| crystal | space group | system | method | remark | result |
|---|---|---|---|---|---|
| Sn7As6Po | R-3 | - | ML-r²SCAN | - | bulk modulus 60 GPa |
| Gd4Sc5Cu9Si2 | P42/mmc, tetragonal | - | ML-r²SCAN | - | shear modulus G 40.1 GPa |
| alpha-Al4SiC4 | - | vacancy-mediated aluminum self-diffusion, ion charge: 3, path: the easiest | ML-HSE06 on a learned potential's paths | - | migration barrier Em 1.32 eV |
| a-SmScO3/GaN interface | - | - | ML-r²SCAN with hybrid band edges | a learned potential made the glass; this method failed a lab check; 4f levels left out | conduction-edge offset (SmScO3 minus GaN) 1.49 eV |
| FrCsI3Br3 | P-1, triclinic | - | ML-r²SCAN+rVV10 | - | mh* 2.38 m_e |
| film of ZrN(100) on K2PtCl6(111) | - | - | ML-r²SCAN+rVV10 with HSE06 band edges | this method failed a lab check | barrier height ΦBn 0.55 eV |
| BaMg2N2 | Pnma, orthorhombic | (001) face | ML-r²SCAN | - | ionization energy 2.20 eV |
| Pnma Cr3C2(001) on Pm-3m Cu3Au(100), fit 2 | - | - | ML-r²SCAN+rVV10 | this method failed a lab check | work of separation per unit area 3.91 J/m2 |
| ZrCoGa | P63/mmc | (10-10) surface | ML-r²SCAN | - | workfunction 4.50 eV |
| MgF2(110)/ZnO(10-10) heterostructure | - | - | ML-r²SCAN+rVV10 with HSE06 band edges | - | ΔEv (MgF2 relative to ZnO) -3.68 eV |
| Ti5Ge3 on Si(001), with segregated Y | - | - | ML-r²SCAN | - | energy per unit interface area 0.42 J/m2 |
| C16H12Gd2O5Ba | C2/c | (010) surface, from the bulk band edges | ML-HSE06 | - | ionization energy 6.11 eV |
| CaLa2Mn6Ir7O24 | R-3, rhombohedral | - | ML-HSE06 | - | predicted energy gap 1.78 eV |
| Yb4Sc3Bi9B16O48 | Pm, monoclinic | - | ML-r²SCAN | without LO-TO splitting | highest phonon wavenumber at q = 0 (without LO–TO splitting) 1459 cm-1 |
| Cd0.0625Mg0.9375Se/In0.0625Al0.3125Ga0.625As0.125Sb0.875 on AlP(001) | - | - | ML-HSE06 with spin–orbit coupling | this method failed a lab check | ΔEc (In0.0625Al0.3125Ga0.625As0.125Sb0.875 relative to Cd0.0625Mg0.9375Se) -0.04 eV |
| RbLaSe2(10-11)/BaSnO3(100) heterostructure | - | - | ML-r²SCAN+rVV10 with HSE06 band edges | - | ΔEv (RbLaSe2 relative to BaSnO3) 1.71 eV |
| MgZnInSbN4 | Pm, monoclinic | - | ML-r²SCAN | - | mh* 1.27 m_e |
| NiAs(LaO3)2 | C2/c | - | ML-r²SCAN | - | predicted energy gap 0.50 eV |
| Be5VTe4Se6 | I-4 | - | ML-r²SCAN+rVV10 | - | predicted energy gap 0.13 eV |
| Ba2PtBiN | P4/mmm, tetragonal | (110) face | ML-r²SCAN | - | surface formation energy 0.54 J/m2 |
| amorphous In66Ta28Zr6 oxide | - | - | ML-r²SCAN+rVV10 | a learned potential made the glass | Young's modulus (Y) 105 GPa |
| non-crystalline aluminum barium lithium zirconium oxide (Ba/(Al+Ba+Li+Zr) = 0.27, Li/(Al+Ba+Li+Zr) = 0.09, Zr/(Al+Ba+Li+Zr) = 0.07) | - | - | ML-r²SCAN with HSE06's shift | a learned potential made the glass; this method failed a lab check | predicted optical gap E_opt from Tauc extrapolation 5.43 eV |
| paramelaconite (Cu4O3) | - | - | ML-r²SCAN | - | average linear thermal expansion coefficient at 300 K 4.3 ppm/°C |
| non-crystalline S-Sb-As-In (27 at.% Sb, 23 at.% As and 13 at.% In, balance S) | - | - | ML-r²SCAN | a learned potential made the glass | total dielectric constant (electronic + ionic) 25.8 |